Within ML-r²SCAN, the amorphous Al2O3/BaBi interface (remark: a learned potential made the glass) is found to have a rigid work of separation of 1.4 J/m².
YAg3Au3OF13 (P4/nmm, tetragonal) was studied in ML-r²SCAN, where its electronic contribution to the dielectric constant from r2SCAN equals 3.5.
The (120) surface of potassium nickel fluoride (KNiF5) (Pna21, orthorhombic) (from the bulk band edges) was studied in ML-HSE06, where its valence band maximum below the vacuum level equals 10.6 eV.
Within ML-r²SCAN, the (0001) surface of zirconium niobium molybdenum carbide (Zr2Nb3MoC12) (P6/mmm, hexagonal) is found to have a surface energy per unit area of 1.6 J/m².
LaPt2 on BeTe(001) was studied in ML-r²SCAN, where its interfacial energy σ equals -0.1 J/m².
An oxygen interstitial in strontium plutonium oxide (Sr2PuO5) (C2/c, monoclinic) was studied in ML-HSE06 (remark: further charges may be stable), where its charge-state transition level (−/0) referenced to the VBM equals 1.7 eV.
P2SnTe (C2/c, monoclinic) was studied in ML-r2SCAN+rVV10, where its unscreened plasma frequency equals 3.3 eV.
Within ML-r²SCAN, a-Al0.59Li0.29Si0.12 (remark: a learned potential made the glass) is found to have a mass density ρm of 2.8 g/cm3.
Within an ML model of the study of adsorption in HSE06 (starting from r2SCAN's structures), the (010) surface of scandium ruthenium gallium silicide (Sc3Ru2GaSi2) (Cmcm, orthorhombic) is found to have an E_ads(O) from HSE06 of -1.9 eV.
KBa2ReN4 (P21) was studied in ML-r2SCAN+rVV10, where its formation energy equals -0.9 eV per atom.
Within ML-r2SCAN with HSE06 band edges, an iron-for-calcium substitution in Ca4SiN4 (P21/c, monoclinic) (in the growth regime where the defect forms most readily) (remark: further charges may be stable) is found to have a formation energy (EF = Eg/2) of 1.5 eV.
YMn4P2 (Pnnm) was studied in ML-r2SCAN+rVV10, where its bulk modulus K equals 92 GPa.
Within ML-r2SCAN+rVV10, the (201) surface of titanium yttrium nitride (Ti2YN2) (P2, monoclinic) is found to have a surface energy per unit area of 2.0 J/m².
non-crystalline Zr0.49Al0.36Ti0.15O1.82 was studied in ML-r2SCAN+rVV10 (remark: a learned potential made the glass), where its modulus of elasticity in tension equals 142 GPa.
EuGeSn (P213) was studied in ML-r²SCAN, where its formation energy equals -0.6 eV per atom.
Pm-3m VIr3(111) on Pnma Co2Si(001) was studied in ML-r2SCAN+rVV10 (remark: this method failed a lab check), where its work of separation W_sep equals 4.9 J/m².
Within ML-r²SCAN, Be4As2Te (I-4m2) is found to have an electronic contribution to the dielectric constant from r2SCAN of 9.
Within ML-r2SCAN with HSE06 band edges, a hydrogen interstitial defect in ordered Ga1.5Al0.5O3 (P-1, triclinic) (in the growth regime where the defect forms most readily) (remark: further charges may be stable) is found to have a formation energy (EF = Eg/2) of 0.4 eV.
The (30-1) surface of SrCdSi2As4 (P21) (from the bulk band edges) was studied in ML-r²SCAN, where its valence band maximum below the vacuum level equals 4.6 eV.
Within ML-r2SCAN+rVV10, P61 In2Se3(10-10) on C2/c Ba2ZnO3(010) (remark: this method failed a lab check) is found to have a work of separation W_sep of 0.8 J/m².
A neutral gadolinium monovacancy in Gd2Ge2O7 (P21/c, monoclinic) (in the gadolinium-rich limit) was studied in ML-r²SCAN, where its formation enthalpy equals 14.9 eV.
an amorphous SiO2/HfO2 stack with an oxide layer whose cations are 75% strontium and 25% protactinium was studied in ML-r²SCAN (remark: a learned potential made the glass; this method failed a lab check; the HfO2 is largely crystalline), where its ΔVT equals -0.86 V.
Copper dissolved at low concentration in Sc (I41/amd, tetragonal) was studied in ML-r²SCAN, where its solution enthalpy referenced to the pure solute element equals 0.1 eV.
Within ML-r2SCAN+rVV10, As and Sb on each other's sites in V9Sb2Te8AsPt2 (Pmn21) (charge: 0) is found to have an energy required to interchange two atoms on nearby lattice sites of 0.1 eV.
Rh8In intermetallic (I4/mmm, tetragonal) was studied in ML-r²SCAN, where its bulk modulus K equals 245 GPa.
Within ML-r²SCAN, CaTaBO5 (C2/c) is found to have an effective hole mass of 2.6 mₑ.
A neutral oxygen monovacancy in Al4GeO4 (Cmc21, orthorhombic) (in the oxygen-rich limit) was studied in ML-r²SCAN, where its formation enthalpy equals 6.2 eV.
platinum tin oxide (PtSnO4) (Pmn21, orthorhombic) was studied in ML-r2SCAN+rVV10 (remark: without LO-TO splitting), where its highest Γ-point phonon frequency equals 743 cm^-1.
Within ML-r2SCAN with HSE06 band edges, a bromine-for-selenium substitution in bismuth iridium selenide (BiIrSe) (P213, cubic) (remark: further charges may be stable) is found to have a charge-state transition level (0/+) referenced to the VBM of 1.2 eV.
Within an ML model of a dielectric-dependent hybrid + SOC, β-AlGaO3/β-Al0.75In0.5Ga0.75O3 on β-In0.25Ga1.75O3(010) (remark: this method failed a lab check) is found to have a band offset VBM(β-AlGaO3) − VBM(β-Al0.75In0.5Ga0.75O3) of 0.0 eV.
Within ML-r²SCAN, the (212) surface of vanadium molybdenum germanide (V2MoGe) (P42/mmc, tetragonal) is found to have a workfunction of 4.1 eV.
LuIn2GaAu2 intermetallic (P-3, trigonal) was studied in ML-r²SCAN, where its bulk modulus K equals 86 GPa.